Estimated by a model fitted to DFT

Pm-3m PrHg(100) on Fd-3m ZnFe2O4(100)
functional: ML-estimated r2SCAN+rVV10
remark: this method failed a lab check: work of separation
work of separation (WoS): 3.89 J/m2

Zr$_2$Ni(211) on top of Ir(100)
functional: ML-estimated r2SCAN+rVV10
work of separation (WoS): 6.18 J/m2

Nb$_2$O$_5$(110)–Pb(111) interface
functional: ML-estimated r2SCAN+rVV10
remark: this method failed a lab check: a work of adhesion's change between two substrates
interfacial cleavage energy: 0.52 J/m2

TaB$_2$(10$\bar{1}$1) on top of MgO(100)
functional: ML-estimated r2SCAN+rVV10
remark: this method failed a lab check: work of separation
work of separation (WoS): 0.83 J/m2

Fm-3m PbS(100) on F-43m ScNiBi(110)
functional: ML-estimated r2SCAN+rVV10
work of separation (WoS): 1.35 J/m2

Hf(10$\bar{1}$1) on top of CoSn(10$\bar{1}$0)
functional: ML-estimated r2SCAN+rVV10
work of separation (WoS): 3.56 J/m2

Sr-terminated SrSnO$_3$(010)–Rh(111) interface
functional: ML-estimated r2SCAN+rVV10
remark: this method failed a lab check: a work of adhesion's change between two substrates
interfacial cleavage energy: 1.1 J/m2

AuSn(10$\bar{1}$0) on top of BP(110)
functional: ML-estimated r2SCAN+rVV10
remark: this method failed a lab check: work of separation
work of separation (WoS): 1.23 J/m2

CoSi$_2$(110) on top of CrB$_4$(101)
functional: ML-estimated r2SCAN+rVV10
work of separation (WoS): 3.28 J/m2

CoSn$_2$(110) on top of IrGe(001)
functional: ML-estimated r2SCAN+rVV10
work of separation (WoS): 2.24 J/m2

AlB$_2$(10$\bar{1}$2) on top of YMg(100)
functional: ML-estimated r2SCAN+rVV10
work of separation (WoS): 3.29 J/m2

Cs$_2$TeCl$_6$(110) on top of ScF$_3$(110)
functional: ML-estimated r2SCAN+rVV10
work of separation (WoS): 0.3 J/m2

Pr(0001) on top of AgYTe$_2$(100)
functional: ML-estimated r2SCAN+rVV10
remark: this method failed a lab check: work of separation
work of separation (WoS): 1.48 J/m2

NaNO$_3$(10$\bar{1}$1) on top of Sr$_2$Sn(100)
functional: ML-estimated r2SCAN+rVV10
work of separation (WoS): 0.86 J/m2

GdSb(100) on top of PtGe$_2$(110)
functional: ML-estimated r2SCAN+rVV10
work of separation (WoS): 1.41 J/m2

Pm-3m Cu3Au(110) on I4/mmm TiAl3(112)
functional: ML-estimated r2SCAN+rVV10
work of separation (WoS): 2.92 J/m2